Estimates for ideal, clean interfaces

niobium carbide (100) covered by iron(110) by ML-r2SCAN+rVV10 => work of separation (WoS) 3.24 J/m²
Pm-3m YbIn(100) on Fm-3m NaCl(110) by ML-r2SCAN+rVV10 (remark: this method failed a lab check: work of separation) => work of separation (WoS) 0.63 J/m²
P4/nmm SrHCl(001) on P4/nmm LaOF(001) by ML-r2SCAN+rVV10 => work of separation (WoS) 1.06 J/m²
indium disilicate (010) covered by V₃S(110) by ML-r2SCAN+rVV10 (remark: this method failed a lab check: work of separation) => work of separation (WoS) 2.72 J/m²